Surrogate-model predictions

Formula  Functional  Remark  Result
orthorhombic CaAg(111) covered by body-centered tetragonal In(001)  estimated r2SCAN+rVV10  -  work of separation per unit area 1.47 J m⁻²
β-Mg2V2O7(010) covered by fcc Au(111)  estimated r2SCAN+rVV10  this method failed a lab check: work of separation  work of separation per unit area 0.45 J m⁻²
cubic CdS(110) covered by tetragonal Mn2Au(001)  estimated r2SCAN+rVV10  this method failed a lab check: work of separation  work of separation per unit area 1.5 J m⁻²
cubic Sr3SnO(100) covered by bcc K(110)  estimated r2SCAN+rVV10  -  work of separation per unit area 0.62 J m⁻²
tetragonal Zr2Ni(101) covered by α-Ti3AlC2(0001)  estimated r2SCAN+rVV10  -  work of separation per unit area 3.48 J m⁻²
P-3m1 Sc2C(01-11) on P63/mmc WSe2(0001)  estimated r2SCAN+rVV10  this method failed a lab check: work of separation  work of separation per unit area 0.8 J m⁻²
R-3m LiRhO2(0001) on Pmn21 Cu3PSe4(110)  estimated r2SCAN+rVV10  -  work of separation per unit area 0.49 J m⁻²
orthorhombic TiGe2(010) covered by tetragonal TiH2(112)  estimated r2SCAN+rVV10  -  work of separation per unit area 1.99 J m⁻²
Pnnm CuSe2(010) on I-42d AgGaTe2(110)  estimated r2SCAN+rVV10  this method failed a lab check: work of separation  work of separation per unit area 0.27 J m⁻²
cubic In2O3(100) covered by cubic Rb2TeCl6(100)  estimated r2SCAN+rVV10  -  work of separation per unit area 0.81 J m⁻²
tetragonal InGaP2(001) [zincblende (100)] covered by orthorhombic InS(100)  estimated r2SCAN+rVV10  -  work of separation per unit area 0.85 J m⁻²
bcc Na(110) covered by fcc Ag(100)  estimated r2SCAN+rVV10  -  work of separation per unit area 1.2 J m⁻²
Ba(110)/V-terminated A15-structured V3Si(001)  estimated r2SCAN+rVV10  this method has passed no lab check, and failed one on pairs that react  interface separation energy 1.81 J m⁻²
Ni(001)/Ti-terminated 211 MAX-structured Ti2GaC(0001)  estimated r2SCAN+rVV10  this method has passed no lab check, and failed one on pairs that react  interface separation energy 5.42 J m⁻²
Sr(111)/CuAl2-structured Ni2B(101)  estimated r2SCAN+rVV10  this method has passed no lab check, and failed one on pairs that react  interface separation energy 2.66 J m⁻²
P4/mbm Mo3B2(100) on I4/mmm Mn2Au(110)  estimated r2SCAN+rVV10  -  work of separation per unit area 3.56 J m⁻²